Machine-learning estimates, not calculations

crystal & theory & remark & W$_{sep}$ [J/m2] \\
\hline
Fm-3m CoSi2(110) on I4/mcm W2B(001) & surrogate r2SCAN+rVV10 & - & 5 \\
Ti-terminated 312 MAX-type Ti$_{3}$SiC$_{2}$ (0001)/Al (111) interface & surrogate r2SCAN+rVV10 & this method has passed no lab check, and failed one on pairs that react & 3.69 \\
MoP (10$\bar{1}$1) (P$\bar{6}$m2)/KN$_{3}$ (100) (I4/mcm) & surrogate r2SCAN+rVV10 & this method failed a lab check: work of separation & 0.98 \\
SrH$_{2}$ (100) (Pnma)/SrCaGe (100) (Pnma) & surrogate r2SCAN+rVV10 & - & 0.53 \\
CoSi (111) (P2$_{1}$3)/Ti$_{3}$AlC (111) (Pm$\bar{3}$m) & surrogate r2SCAN+rVV10 & - & 5.12 \\
Ni (100) (Fm$\bar{3}$m)/Rh$_{2}$O$_{3}$ (001) (Pbcn) & surrogate r2SCAN+rVV10 & this method failed a lab check: work of separation & 3.3 \\
TaB$_{2}$ (10$\bar{1}$1) (P6/mmm)/NbAs$_{2}$ (20$\bar{1}$) (C2/m) & surrogate r2SCAN+rVV10 & - & 1.9 \\
zircon-type ZrSiO$_{4}$ (100)/Cu$_{3}$Au (111) interface & surrogate r2SCAN+rVV10 & this method failed a lab check: a work of adhesion's change between two substrates & 0.81 \\